tetragonal In8GaSb2Mo2Pt(103) surface (P4/mmm, tetragonal) / ML-DFT-r2SCAN / half the trace of the surface stress tensor (tensile positive) 0.93 N/m
melilite-type Nd2Be2SiO7 / ML-DFT-r2SCAN / Poisson's ratio 0.265
orthorhombic Hf9Al3Ga2Mo6N13 (Immm, orthorhombic) / ML-DFT-r2SCAN / spin polarization of the current -6 %
tetragonal Lu3In5NiSbRh3 (P4/mmm, tetragonal) / ML-DFT-r2SCAN / lowest plasmon energy 13.2 eV
monoclinic HgAl4O7 (C2/c, monoclinic) / ML-r²SCAN shifted to the HSE06 gap / refractive index n in the crystallographic c direction at λ = 589 nm 1.77
monoclinic CaZn2In3CuS8 (P2_1, monoclinic), As_{S} defect / ML-r²SCAN+rVV10 with HSE06 band edges (remark: further charges may be stable) / charge-state transition level (0/−1) under the CBM 1.12 eV
tetragonal Cr2RuRh9 (P4/mmm, tetragonal) / ML-DFT-r2SCAN / ε_2^inter(1.5 eV) 52.5
orthorhombic Zr16Nb2ZnN19 (Pmmm, orthorhombic) / ML-DFT-r2SCAN / ε_2^inter(1.25 eV) 22.2
tetragonal Na7O2I3 (I4/mmm, tetragonal) / ML-DFT-r2SCAN / bandgap (r2SCAN, SOC not included) 3.02 eV
monoclinic F8CuIn2 (C2/m, monoclinic) / ML-DFT-r2SCAN / Debye-averaged speed of sound 2.69 km/s
triclinic MnAgP3O9 (P-1, triclinic) / ML-DFT-r2SCAN / m*_DOS (electrons) 0.52 m_e
Si0.61Ca0.39O0.89N0.48 glass / ML-r²SCAN with HSE06's shift (remark: a learned potential made the glass; this method failed a lab check) / refractive index n at λ = 633 nm 1.776